At the ML-HSEsol level, MgAgAs-type DyPdSb (remark: without LO-TO splitting) shows an ω_max(Γ) of 154 cm^-1.
At the ML-r2SCAN+rVV10 with HSE06 band edges level, KO(110) on an AlGaN2(010) [wurtzite (10-10)] substrate shows a valence-band offset (KO minus AlGaN2) of 0.05 eV.
At the ML-r2SCAN+rVV10 level, NdSe(100) grown on AlF3(11-20) (remark: this method failed a lab check) shows a work of separation W_sep of 0.67 J/m2.
At the ML-DFT-r2SCAN level, Al2SnSi2O8 (No. 4) shows an average electron effective mass of 1.36 m0.